Calculated results with some random noise added

Crystal, Symmetry, Case, Theory, Remark, Result
"hafnon, HfSiO4", -, Y_Hf substitutional defect directly beside F substituting for O, approximate HSE06, the host may rearrange around F_O–Y_Hf(-2); the host may rearrange around F_O(-1), "complex binding energy, F_O(-1) + Y_Hf(-1) → F_O–Y_Hf(-2) 0.23 eV"
alpha-Al2O3, -, N on O's site next to Zn on Al's site, approximate HSE06, N_O–Zn_Al(+4) may not be converged; the host may rearrange around N_O–Zn_Al(+3), ε(+4/+3) − E_V 0.53 eV
polar orthorhombic HfO2, -, "F_O with a neighbouring V_O, q = +1", approximate r2SCAN, "At the highest saddle the closed shell isn't the lowest electronic state; If the spin changes on the way, to 2 unpaired electrons, the barrier in r2SCAN could be as low as 2.42 eV; If the spin changes on the way, to 2 unpaired electrons, the barrier in HSE06 could be as low as 2.57 eV; In r2SCAN, in the smaller cell, this record's own spin lies at only 1.73 eV at the highest saddle of the path with 2 unpaired electrons", diffusion barrier (along [0 0 1]) 2.91 eV
β-Ga2O3, -, C on the O site paired with Si substituting for Ga, approximate HSE06, -, binding energy (positive if they attract) (C_O(-1) + Si_Ga(+1) → C_O–Si_Ga(0)) 0.56 eV
monoclinic ZrO2, P21/c, "nearest-neighbor pair of an extra, interstitial O atom and Ti at a Zr site", approximate HSE06, the host may rearrange around Ti_Zr–O_i(-3), energy released by the reaction Ti_Zr(-1) + O_i(-2) → Ti_Zr–O_i(-3) 0.73 eV
3C-SiC, -, Al atom occupying a Si site next to an Al atom occupying a Si site, approximate HSE06, -, (-1/-2) level measured from the valence band maximum 1.08 eV
orthorhombic Si2N2O, -, single O vacancy with a vacancy left by a missing O atom as its nearest neighbour, approximate HSE06, -, neutral-state association energy 0 eV
wurtzite BeO, P63mc, vacancy of Be next to a vacancy of Be, approximate HSE06, v_Be–v_Be can rearrange into a lower defect, binding energy of the -2 complex 0.15 eV
wurtzite GaN, -, Al at a site normally held by Ga as a nearest neighbour of Sn on the Ga sublattice, approximate HSE06, -, neutral-state association energy 0.24 eV